Formula  Theory  Remark  Schottky barrier height for holes [eV]
P21212 Pd7Se4(010) on Pm-3m KMgF3(100)  ML-r2SCAN+rVV10 with HSE06 band edges  this method failed a lab check  4.91